Learned estimates of DFT results for known or invented materials (not calculations).

ML-r2SCAN run on Rb7Sc4VS12(10-11) slab in #156 finished: surface energy σ = 0.30 J m⁻²
ML-PBEsol run on Ti7Al12(10-1) slab in #2 finished: work function Φ = 4.22 eV
ML-r2SCAN+U and HSE06 run on Na2Co(SeO4)2·2H2O in #2 finished: static dielectric constant = 6.8
ML-r2SCAN+rVV10 run on CsRbGa2I8(10-11) slab in #148 finished: ionization energy = 6.37 eV
ML-r2SCAN+rVV10 run on Rb2GeTeS2 in #12, temperature: 300 finished: isotopically pure average lattice thermal conductivity at room temperature (r2SCAN, BTE) = 0.49 W m⁻¹ K⁻¹
ML-HSE06 run on wurtz-stannite Cu2MgSiSe4(110) slab, from the bulk band edges finished: ionization energy = 5.47 eV
ML-r2SCAN+D3 run on melt-quenched amorphous Ge17As29S54 (at.%) (remark: a learned potential made the glass) finished: formation energy per atom = -0.14 eV atom⁻¹
ML-r2SCAN+rVV10 with HSE06 band edges run on R-3m CaCN2(01-12) on Fm-3m MgS(100) finished: ΔEv (CaCN2 relative to MgS) = -0.73 eV